Approximate values from a learned model for materials that may not exist (not simulated directly).

| formula | theory | ideal work of separation (unrelaxed) [J m-2] |
|---|---|---|
| monolayer MoS2 on NiSi2(110) | ML-r2SCAN+rVV10 | 0.37 |
| NbSe2/single-layer h-BN contact | ML-r2SCAN+rVV10 | 0.27 |
| Y(0001)/single-layer PdSe2 contact | ML-r2SCAN+rVV10 | 5.46 |
| NiSi2(111)/single-layer PdS2 contact | ML-r2SCAN+rVV10 | 1.06 |
| monolayer WSSe (S side down) on NiSi2(110) | ML-r2SCAN+rVV10 | 0.36 |
| Au(110)/single-layer BiOBr contact | ML-r2SCAN+rVV10 | 0.45 |
| Fe(110)/single-layer GeS contact | ML-r2SCAN+rVV10 | 3.27 |
| Os(0001)/single-layer Sb2Te3 contact | ML-r2SCAN+rVV10 | 2.02 |
| ZrSiS/single-layer h-BN contact | ML-r2SCAN+rVV10 | 0.28 |
| monolayer α-In2Se3 (octahedral In down) on Cu(100) | ML-r2SCAN+rVV10 | 1.58 |
| monolayer ZrS2 on Hf(0001) | ML-r2SCAN+rVV10 | 3.24 |
| As(01-12)/single-layer ZrS3 contact | ML-r2SCAN+rVV10 | 0.35 |
| Ag(110)/single-layer antimonene contact | ML-r2SCAN+rVV10 | 0.91 |
| Pd(111)/single-layer GaTe contact | ML-r2SCAN+rVV10 | 1.44 |
| ZrSiS/single-layer MoSe2 contact | ML-r2SCAN+rVV10 | 0.30 |
| monolayer BiOCl on TiTe2 | ML-r2SCAN+rVV10 | 0.22 |